# Values estimated by a neural network for known or invented materials

ML-r²SCAN predicts that the neutral V_{Si} defect in monoclinic BaSi2 (barium disilicide) [P21/m] (Si-rich conditions) has a ΔEf without atomic relaxation of 1.54 eV. ML-r2SCAN+rVV10 gives the neutral V_{As} defect in cubic In3SbAs4 [P-43m] (As-rich conditions) a ΔEf without atomic relaxation of 2.64 eV. ML-r²SCAN predicts that the neutral V_{N} defect in monoclinic Ti5N6 [C2/m] (N-rich conditions) has a ΔEf without atomic relaxation of 3.42 eV. ML-r²SCAN predicts that the neutral V_{P} defect in hexagonal NbP (niobium phosphide) [P-6m2] (P-rich conditions) has a ΔEf without atomic relaxation of 4.36 eV. ML-r²SCAN predicts that a neutral O vacancy in AgPd2O4 [Fd-3m] (O-rich) has a ΔEf without atomic relaxation of 1.78 eV. ML-r²SCAN predicts that the neutral V_{Pd} defect in orthorhombic YPd [Cmcm] (Pd-rich conditions) has a ΔEf without atomic relaxation of 2.15 eV. ML-r²SCAN predicts that the neutral V_{Sc} defect in rhombohedral SmScS2 [R-3m] (Sc-rich conditions) has a ΔEf without atomic relaxation of 1.44 eV. ML-r²SCAN predicts that a neutral Bi vacancy in Bi2SO6 [P1] (Bi-rich) has a ΔEf without atomic relaxation of 8.4 eV. ML-r²SCAN gives the neutral v_{O} defect in tetragonal LiBeVO4 [I-4] (O-rich conditions) a ΔEf without atomic relaxation of 6.2 eV. ML-r²SCAN predicts that the neutral V_{Pd} defect in hexagonal CaPd3Cu2 [P6/mmm] (Pd-rich conditions) has a ΔEf without atomic relaxation of 1.65 eV. ML-r²SCAN predicts that a neutral O vacancy in BaAgOF [P4/nmm] (O-rich) has a ΔEf without atomic relaxation of 3.60 eV. ML-r2SCAN+rVV10 gives a neutral Se vacancy in Bi3SbSe6 [P21/m] (Se-rich) a ΔEf without atomic relaxation of 2.01 eV. ML-r²SCAN predicts that a neutral Se vacancy in SeO2 [P41212] (Se-rich) has a ΔEf without atomic relaxation of 7.9 eV. ML-r2SCAN+rVV10 gives the neutral V_{K} defect in rhombohedral KEuS2 [R-3m] (K-rich conditions) a ΔEf without atomic relaxation of 4.34 eV. ML-r²SCAN gives the neutral V_{Se} defect in monoclinic Rh3Mg2Se2 [C2/m] (Se-rich conditions) a ΔEf without atomic relaxation of 3.04 eV. ML-r2SCAN+rVV10 gives the neutral V_{Sb} defect in trigonal Li3GdSb2 [P-3m1] (Sb-rich conditions) a ΔEf without atomic relaxation of 3.95 eV. ML-r²SCAN predicts that the neutral V_{Ni} defect in cubic Ni7Ir [Fm-3m] (Ni-rich conditions) has a ΔEf without atomic relaxation of 1.48 eV. ML-r²SCAN gives the neutral V_{Na} defect in cubic Cs2NaGe3As [P213] (Na-rich conditions) a ΔEf without atomic relaxation of 1.76 eV. ML-r²SCAN gives the neutral V_{N} defect in rhombohedral Ga8C3N4 [R-3m] (N-rich conditions) a ΔEf without atomic relaxation of 2.19 eV. ML-r²SCAN gives the neutral V_{Co} defect in tetragonal Zr2Co2Sn [P4/mbm] (Co-rich conditions) a ΔEf without atomic relaxation of 0.90 eV. ML-r²SCAN gives the neutral V_{B} defect in tetragonal Ta2FeB2 [P4/mbm] (B-rich conditions) a ΔEf without atomic relaxation of 2.59 eV. ML-r²SCAN predicts that a neutral Y vacancy in YCu6In6 [Immm] (Y-rich) has a ΔEf without atomic relaxation of 2.87 eV. ML-r²SCAN gives the neutral V_{Pd} defect in tetragonal PdS (palladium(II) sulfide) [P42/mmc] (Pd-rich conditions) a ΔEf without atomic relaxation of 2.43 eV. ML-r²SCAN predicts that the neutral V_{Si} defect in cubic NbSi [P213] (Si-rich conditions) has a ΔEf without atomic relaxation of 2.91 eV. ML-r2SCAN+rVV10 gives a neutral Ga vacancy in Ga2NAs [I41/amd] (Ga-rich) a ΔEf without atomic relaxation of 2.48 eV. ML-r²SCAN gives the neutral V_{O} defect in triclinic BaMoO4 (barium molybdate) [P-1] (O-rich conditions) a ΔEf without atomic relaxation of 5.2 eV. ML-r²SCAN gives the neutral V_{Mg} defect in hexagonal BiMg2 [P63/mmc] (Mg-rich conditions) a ΔEf without atomic relaxation of 0.495 eV. ML-r²SCAN gives the neutral V_{Si} defect in orthorhombic Y3Ir4Si12 [Cmce] (Si-rich conditions) a ΔEf without atomic relaxation of 1.02 eV. ML-r²SCAN predicts that the neutral V_{Ti} defect in tetragonal La5Ti6Sb4Ir2Rh3 [I4mm] (Ti-rich conditions) has a ΔEf without atomic relaxation of 2.25 eV. ML-r²SCAN gives a neutral Zr vacancy in Zr3AlC2 [P63/mmc] (Zr-rich) a ΔEf without atomic relaxation of 6.4 eV. ML-r²SCAN predicts that the neutral V_{Sc} defect in monoclinic Sc8PtAu2 [C2/m] (Sc-rich conditions) has a ΔEf without atomic relaxation of 2.12 eV. ML-r²SCAN gives a neutral B vacancy in B2O3 [P63/m] (B-rich) a ΔEf without atomic relaxation of 12.5 eV.